ML estimates (not simulated directly).

At the ML-DFT (r2SCAN) level, amorphous Al0.48Y0.27Si0.25O1.63 (remark: a learned potential made the glass) shows a formation energy of -3.27 eV/atom.
At the ML-r²SCAN+D3 level, amorphous Se0.38Ge0.36As0.26 (remark: a learned potential made the glass) shows a formation energy of -0.05 eV/atom.
At the ML-r²SCAN+D3 level, amorphous Te0.83Si0.17 (remark: a learned potential made the glass) shows a formation energy of 0.07 eV/atom.
According to ML-DFT (r2SCAN), amorphous Ge79S21 oxide (remark: a learned potential made the glass) has a formation energy of -2.15 eV/atom.
According to ML-DFT (r2SCAN), amorphous silicon yttrium oxynitride (Si0.91Y0.09O1.019N0.624) (remark: a learned potential made the glass) has a formation energy of -2.18 eV/atom.
At the ML-r²SCAN+D3 level, amorphous Se0.67S0.2Si0.13 (remark: a learned potential made the glass) shows a formation energy of -0.11 eV/atom.
According to ML-DFT (r2SCAN), amorphous Al0.69Ta0.31O1.81 (remark: a learned potential made the glass) has a formation energy of -3.06 eV/atom.
At the ML-DFT (r2SCAN) level, amorphous Se54Ti33Ta13 oxynitride with 23% N (remark: a learned potential made the glass) shows a formation energy of -1.86 eV/atom.
According to ML-DFT (r2SCAN), amorphous Y40Si33Al27 oxynitride with 20% N (remark: a learned potential made the glass) has a formation energy of -2.93 eV/atom.
According to ML-DFT (r2SCAN), amorphous As62Ti19La15Y4 oxynitride with 6% N (remark: a learned potential made the glass) has a formation energy of -2.36 eV/atom.
According to ML-DFT (r2SCAN), amorphous silicon yttrium oxynitride (Si0.97Y0.03O1.57N0.277) (remark: a learned potential made the glass) has a formation energy of -2.59 eV/atom.
At the ML-r²SCAN+D3 level, amorphous Sb26Te74 (remark: a learned potential made the glass) shows a formation energy of 0.03 eV/atom.
According to ML-DFT (r2SCAN), amorphous Si0.54Sr0.32Al0.14O1.61 (remark: a learned potential made the glass) has a formation energy of -3.12 eV/atom.
According to ML-DFT (r2SCAN), amorphous silicon aluminum oxynitride (Si0.52Al0.48O0.898N0.574) (remark: a learned potential made the glass) has a formation energy of -2.21 eV/atom.
At the ML-r²SCAN+D3 level, amorphous As0.37Ge0.29Se0.28Te0.06 (remark: a learned potential made the glass) shows a formation energy of 0.00 eV/atom.
According to ML-r²SCAN+D3, amorphous Al18Sb15Te67 (remark: a learned potential made the glass) has a formation energy of -0.15 eV/atom.